# Machine-learning estimates for known or invented materials (not calculations)

[ML-r2SCAN meta-GGA] PrAu3Tl2 intermetallic in #194, (11-20)-oriented surface: specific surface energy = 0.6 J m-2
[ML-r2SCAN meta-GGA] SrRhNi2 intermetallic in #12: plasma frequency = 2.9 eV
[ML-r2SCAN meta-GGA] amorphous HfSiO4 with a CoNi metal gate (remark: a learned potential made the glass; this method failed a lab check): effective gate work function φ_m,eff = 4.5 eV
[ML-HSE06 hybrid DFT] Na3LiP2O7 in #20, (110)-oriented surface, from the bulk band edges: ionization potential = 7.1 eV
[ML-r2SCAN meta-GGA] amorphous Al2O3 with an Al3Os metal gate (remark: a learned potential made the glass; this method failed a lab check): effective gate work function φ_m,eff = 3.7 eV
[ML-r2SCAN meta-GGA] Ti3C2O in #12, (131)-oriented surface: specific surface energy = 1.7 J m-2
[ML-r2SCAN meta-GGA] bcc Mo, dilute limit of Au doping: solution energy referenced to the solute's elemental chemical potential = 1.3 eV
[ML-r2SCAN meta-GGA] W in #229, dilute limit of Al doping: solution energy referenced to the solute's elemental chemical potential = 0.0 eV
[ML-r2SCAN+rVV10 with HSE06 band edges] P63/mmc La(0001) on R-3m NiBr2(0001) (remark: this method failed a lab check): E_c − E_F at the interface = 1.0 eV
[ML-r2SCAN meta-GGA] Ge in Cu at 900 K: ΔG_seg at grain boundaries = -0.4 eV
[ML-r2SCAN with HSE06's shift] amorphous Si20.7Al18.4O44.4N16.4 (remark: a learned potential made the glass; this method failed a lab check): estimated Tauc gap = 5.5 eV
[ML-r2SCAN+rVV10] amorphous Zn34In31Ga21Sn14 oxide (remark: a learned potential made the glass): mass density ρ_m = 6.2 g/cc
[ML-r2SCAN+rVV10] Au(001) on NbN(001) (rock salt structure) (remark: this method failed a lab check): reversible work per unit area to separate the interface into two free surfaces = 2.0 J m-2
[ML-HSE06 hybrid DFT] Na3SbO3 in #217, W_Sb (remark: further charges may be stable): (1+/0) charge transition level above the VBM = 2.8 eV
[ML-r2SCAN+rVV10 with HSE06 band edges] YN(100) on BaSb2O6(11-20): valence-band edge of the film above that of the substrate = 3.1 eV
[ML-r2SCAN meta-GGA] CsKCu2TeS in #59, (110)-oriented surface: ionization potential = 3.4 eV
[ML-r2SCAN meta-GGA] Sr2Cd3O5 in Cmmm, neutral Sr vacancy, Sr-rich: formation enthalpy = 7.8 eV
[ML-r2SCAN+rVV10] amorphous IGZO (Zn:Ga:In = 49:32:19) (remark: a learned potential made the glass): Young modulus = 99 GPa
[ML-r2SCAN meta-GGA] chromium gold molybdenum carbide CrAu2Mo2C in #139: plasma frequency = 3.8 eV
[ML-r2SCAN+rVV10 with HSE06 band edges] MgGeAs2(110) on CsH(100): valence-band edge of the film above that of the substrate = -0.2 eV
[ML-GGA-PBEsol] titanium oxide Ti3O in #167, (01-12)-oriented surface: specific surface energy = 2.3 J m-2
[ML-r2SCAN, averaged at 300 K, over all directions] holmium silver selenide HoAgSe2 in #109: direction-averaged hole mass = 0.5 m_e
[ML-r2SCAN+rVV10] HgMg3Te4 in I-42m, temperature: 300: directionally averaged lattice thermal conductivity κ_l at 300 K for a monoisotopic composition (Peierls–Boltzmann equation, r2SCAN) = 2.0 W m⁻¹ K⁻¹
[ML-r2SCAN+rVV10 with HSE06 band edges] BiCuS2(001) on Ag3PS4(100): valence-band edge of the film above that of the substrate = 0.1 eV